Surrogate-model predictions

estimated r2SCAN gives diffusing W interstitials in the +2 charge state in SiC (4H) a hopping barrier for long-range diffusion of 2.45 eV.